Machine-learning estimates (not first-principles results).

Task: estimate the ML-r²SCAN+rVV10 shifted to the HSE06 gap result for RbPaOSe2 (P21/m).
Answer: direct contribution to the absorption coefficient at 589 nm 0.0 per μm

Q: What does ML-r²SCAN shifted to the HSE06 gap give for CsNi2P3O10 (P3m1)?
A: The direct contribution to the absorption coefficient at 589 nm is 0.0 per μm.

Task: estimate the ML-r²SCAN+rVV10 shifted to the HSE06 gap result for Si9H11GaO2 (C2/m).
Answer: direct contribution to the absorption coefficient at 589 nm 0.0 per μm

Q: What does ML-r²SCAN+rVV10 shifted to the HSE06 gap give for Ba3BeCa2S6 (C2/m)?
A: The direct contribution to the absorption coefficient at 589 nm is 0.0 per μm.